amorphous Mg52Al27Si21 oxide; ML-r2SCAN (remark: a learned potential made the glass); predicted energy gap including band tails 3.9 eV
a-SiSbSe (atomic ratio Si:Sb:Se = 9:8:83); ML-HSE06 (remark: a learned potential made the glass); predicted band gap E_g excluding band-tail states 2.1 eV
a-Si–Sr–Y–O–N (21.2 at.% Si, 16.9 at.% Sr, 5.2 at.% Y, 36.3 at.% O and 20.4 at.% N); ML-HSE06 (remark: a learned potential made the glass); predicted energy gap including band tails 3.8 eV
a-Si–Ti–O–N (30.8 at.% Si, 5.9 at.% Ti, 43 at.% O and 20.3 at.% N); ML-r2SCAN (remark: a learned potential made the glass); predicted energy gap including band tails 2.0 eV
a-SiSbTeSe (atomic ratio Si:Sb:Te:Se = 13:14:60:13); ML-r²SCAN+D3 (remark: a learned potential made the glass); predicted band gap E_g excluding band-tail states 1.1 eV
a-Ta–Si–Al–O–N (16.2 at.% Ta, 16.2 at.% Si, 2.8 at.% Al, 40.9 at.% O and 24 at.% N); ML-HSE06 (remark: a learned potential made the glass); predicted energy gap including band tails 3.3 eV
a-Mg18.3Al12.9Si10.4O58.4; ML-r2SCAN (remark: a learned potential made the glass); predicted energy gap including band tails 4.0 eV
a-Si–Sc–Ti–O–N (20.1 at.% Si, 15.2 at.% Sc, 2.7 at.% Ti, 49.7 at.% O and 12.4 at.% N); ML-HSE06 (remark: a learned potential made the glass); predicted energy gap including band tails 3.8 eV
a-Si21.4Y10.9Ti2.8O64.9; ML-r2SCAN (remark: a learned potential made the glass); predicted energy gap including band tails 3.5 eV
amorphous Sb53Ge4Se31Te12; ML-r²SCAN+D3 (remark: a learned potential made the glass); predicted band gap E_g excluding band-tail states 1.1 eV
a-Si–Al–O–N (32.5 at.% Si, 2.8 at.% Al, 55.6 at.% O and 9.1 at.% N); ML-r2SCAN (remark: a learned potential made the glass); predicted energy gap including band tails 4.2 eV
a-GeSiAsSe (atomic ratio Ge:Si:As:Se = 13:12:7:68); ML-HSE06 (remark: a learned potential made the glass); predicted band gap E_g excluding band-tail states 2.5 eV